Rough figures, taken from calculations and perturbed at random.

System: a Si_C-As_Si pair in 4H-SiC (remark: As_Si–Si_C(+1) can rearrange into a lower defect; As_Si–Si_C can rearrange into a lower defect); functional: approximate HSE06; binding energy (positive if they attract) (between neutral defects): about 0.29 eV.
What does approximate HSE06 give for the binding energy (positive if they attract) (between neutral defects) of a Na_i-Sn_Si pair in diamond cubic Si (Fd-3m, #227)? 0.51 eV.
The approximate HSE06 prediction for the binding energy (positive if they attract) (between neutral defects) of interstitial H next to interstitial H in HfZrO4 (Pc, an ordered alloy) is 3.1 eV.
Using approximate HSE06, we find that the binding energy (positive if they attract) (between neutral defects) for an O_As-Mg_Ga pair in zinc-blende GaAs (F-43m, #216) is about 2.12 eV.
Approximate HSE06 | Al on Ga's site next to Mn on Ga's site in wurtzite GaN (P63mc) | binding energy (positive if they attract) (between neutral defects) | about -0.06 eV
Question: For a V_O-V_Ga pair in beta-Ga2O3 (remark: v_Ga–v_O can rearrange into a lower defect; v_Ga can rearrange into a lower defect), what is the binding energy (positive if they attract) (between neutral defects) in approximate HSE06? Answer: about 5.3 eV.
Property: binding energy (positive if they attract) (between neutral defects); system: a V_W-Mo_W pair in 2H-WSe2; approximate HSE06 value: 0.50 eV.
In approximate HSE06, the binding energy (positive if they attract) (between neutral defects) associated with a F_O-Cu_Zn pair in wurtzite ZnO (P6_3mc, #186) is about 0.51 eV.
What does approximate HSE06 give for the binding energy (positive if they attract) (between neutral defects) of Li on Al's site next to a vacancy of N in wurtzite AlN (P63mc)? 5.6 eV.
